compound & space group & case & functional & remark & result \\
\hline
Fm-3m Co2MnSn(111) on C2/m Al2O3(100) & - & - & ML-r2SCAN+rVV10 & this method failed a lab check & interface separation energy 1.13 J/m² \\
monolayer PtTe2 on In(001) & - & - & ML-r2SCAN+rVV10 with HSE06 band edges & this method failed a lab check & Schottky barrier height for electrons 0.67 eV \\
NaTa0.25Nb0.75O3/SrZr0.25Sn0.75O3 on PrScO3(001) & - & - & an ML model of a dielectric-dependent hybrid + SOC & this method failed a lab check & valence-band edge of NaTa₀.₂₅Nb₀.₇₅O₃ above that of SrZr₀.₂₅Sn₀.₇₅O₃ 0.74 eV \\
rhombohedral Yb₃RuOs & R-3m & (11-26) slab & ML-r2SCAN & - & E_surf 1.05 J/m² \\
Pd(111) on BeO(11−20) (wurtzite structure) & - & - & ML-r2SCAN+rVV10 with HSE06 band edges & - & Schottky barrier height for electrons 5.73 eV \\
orthorhombic Rb₃CeBi₃Te₄S₄ & Ama2 & - & ML-HSE06+D3 & - & ΔH_f -0.96 eV atom⁻¹ \\
interface between amorphous Hf₀.₇Ga₀.₃O₁.₃₅N₀.₃₄ and GaN & - & - & ML-r2SCAN with hybrid band edges & a learned potential made the glass; this method failed a lab check & conduction band offset (Hf₀.₇Ga₀.₃O₁.₃₅N₀.₃₄ relative to GaN) 1.29 eV \\
Mg3(SO4)2(OH)2 & P43212 & - & ML-r2SCAN & - & hole effective mass 8.8 m0 \\
Cr(110) on a CaWO₄(001) (scheelite structure) substrate & - & - & ML-r2SCAN+rVV10 & this method failed a lab check & work of interfacial separation per unit area 1.52 J/m² \\
Zn3InP12Rh4 & P-3m1 & - & ML-r2SCAN & - & modulus of rigidity 64 GPa \\
Ge(110)–Be₅Au interface & - & - & ML-r2SCAN with HSE06 band edges & this method failed a lab check & Schottky barrier height for electrons 0.60 eV \\
1L SnS on a Mo(111) electrode & - & - & ML-r2SCAN+rVV10 & - & unrelaxed W_sep 3.86 J/m² \\
monoclinic MnCo₅Ga₄ & C2/m & (100) slab & ML-r2SCAN & - & E_surf 1.79 J/m² \\
melt-quenched amorphous SiBAlON (16.2 at.% Si, 16.2 at.% B, 6.2 at.% Al, 52.2 at.% O and 9.2 at.% N) & - & - & ML-r2SCAN+rVV10 & a learned potential made the glass & energy of formation from the elements -2.50 eV atom⁻¹ \\
cubic Rb₂KIrH₆ & Fm-3m & - & ML-r2SCAN & - & bulk modulus B_0 23.9 GPa \\
amorphous Zr0.7La0.3O1.13N0.48 on Si & - & - & ML-r2SCAN with hybrid band edges & a learned potential made the glass; this method failed a lab check & conduction band offset (Zr₀.₇La₀.₃O₁.₁₃N₀.₄₈ relative to Si) 0.99 eV \\